Approximate values from a learned model for materials that may not exist (not simulated directly):

When GeV2O7 (space group No. 205) is calculated with ML-r²SCAN, the ionic dielectric constant is 6.4.
We ran ML-r²SCAN on holmium trihydroxide (Ho(OH)3) (space group No. 3) and found that its ionic dielectric constant is 8.8.
We ran ML-r2SCAN and HSE06 on Ag2Te3O8 (space group No. 2) and found that its ionic dielectric constant is 14.2.
We ran ML-r2SCAN+U and HSE06 on Mn4CaO8 (space group No. 12) and found that its ionic dielectric constant is 6.1.
When BeLi4Si2Se6 (space group No. 5) is calculated with ML-r²SCAN, the ionic dielectric constant is 4.8.
When In2Cd3S6 (space group No. 156) is calculated with ML-r2SCAN and r2SCAN+rVV10, the ionic dielectric constant is 4.9.
We ran ML-r²SCAN on Sn2Pd2TaSc (space group No. 31) and found that its ionic dielectric constant is 4.8.
We ran ML-r2SCAN and HSE06 on ZrPd3O8 (space group R-3m) and found that its ionic dielectric constant is 6.3.
When SnZnCa2O5 (space group No. 36) is calculated with ML-r²SCAN, the ionic dielectric constant is 11.3.
When PdSbF7 (space group No. 2) is calculated with ML-r²SCAN, the ionic dielectric constant is 2.26.
We ran ML-r2SCAN+U and HSE06 on MnLa3O7 (space group No. 6) and found that its ionic dielectric constant is 17.8.
We ran ML-r2SCAN and r2SCAN+rVV10 on SnSr4As4 (space group No. 137) and found that its ionic dielectric constant is 8.0.
When V5CaRb4O15Cl (space group No. 29) is calculated with ML-r²SCAN, the ionic dielectric constant is 6.4.
We ran ML-r2SCAN and HSE06 on WCaGdNaO6 (space group No. 4) and found that its ionic dielectric constant is 14.8.
When MgHo2O4 (space group No. 12) is calculated with ML-r²SCAN, the ionic dielectric constant is 15.0.
When LaTlTeS (space group No. 166) is calculated with ML-r2SCAN and r2SCAN+rVV10, the ionic dielectric constant is 13.0.